Machine-learning estimates, not calculations

P63/mcm Hf5Ge3(10-10) on Immm Nb3B4(001) | ML-predicted r2SCAN+rVV10 | work of separation (WoS): 4.43 J/m^2
Fm-3m Pd(100) on I41/amd MoB(001) | ML-predicted r2SCAN+rVV10 | work of separation (WoS): 4.31 J/m^2
rhombohedral NiCl₂(0001)/trigonal Mg₄Ta₂O₉(0001) junction | ML-predicted r2SCAN+rVV10 | work of separation (WoS): 0.39 J/m^2
tetragonal AlGaAs₂(112) [zincblende (110)]/trigonal Si₃N₄(101̄0) junction | ML-predicted r2SCAN+rVV10 | work of separation (WoS): 1.79 J/m^2